Surrogate-model predictions

crystal & space group & system & theory & remark & result \\
\hline
SiC & F-43m & Ta migration by the vacancy mechanism, 3C, on C's site, paired with a vacancy of C, charge +4 & estimated r2SCAN & - & activation energy for migration 4.8 eV \\
polar orthorhombic HfO2 & - & complex of Sr substituting for Hf and W in place of one Hf atom & surrogate HSE06 & shallow levels aren't counted & location of ε(-6/-8) above the valence band edge 5.96 eV \\
ZrO2 & - & +2 state of Se substituting O and migrating via a O vacancy, tetragonal & estimated r2SCAN & - & migration barrier 1.84 eV \\
bixbyite In2O3 & Ia-3 & Ca on the In sublattice next to the Li interstitial & estimated HSE06 & - & binding energy (positive if they attract) (Fermi level at the conduction band's bottom) 0.56 eV \\